# Output of a DFT surrogate for real and hypothetical materials (not first-principles results)

a-Si$_{0.48}$Al$_{0.4}$Y$_{0.12}$O$_{1.74}$ | ML-r2SCAN (remark: a learned potential made the glass) | predicted band gap including tail states: 4.58 eV
a-Si$_{0.55}$Al$_{0.25}$Y$_{0.2}$O$_{1.775}$ | ML-r2SCAN (remark: a learned potential made the glass) | predicted band gap including tail states: 4.66 eV
amorphous As61Y23Al9Sc7 oxide | ML-r2SCAN (remark: a learned potential made the glass) | predicted band gap including tail states: 3.70 eV
a-Sb$_{28}$Se$_{65}$Si$_{7}$ | ML-r²SCAN+D3 (remark: a learned potential made the glass) | predicted band gap excluding tail states: 1.51 eV
a-Si$_{0.67}$Ta$_{0.33}$O$_{x}$N$_{y}$ (N/(N+O) = 0.12) | ML-HSE06 (remark: a learned potential made the glass) | predicted band gap including tail states: 3.90 eV
a-As$_{18}$Ge$_{13}$Se$_{69}$ | ML-r²SCAN+D3 (remark: a learned potential made the glass) | predicted band gap excluding tail states: 1.77 eV
a-S$_{26}$Sb$_{27}$Si$_{39}$Te$_{8}$ | ML-r²SCAN+D3 (remark: a learned potential made the glass) | predicted band gap excluding tail states: 1.39 eV
amorphous Ga75Sc25 oxynitride with 17% N | ML-r2SCAN (remark: a learned potential made the glass) | predicted band gap including tail states: 2.82 eV